Formula  Symmetry  Functional  Reflectivity at 450 nm [%]
Hf6CoAl5  Cmmm  ML-DFT-r2SCAN  52.6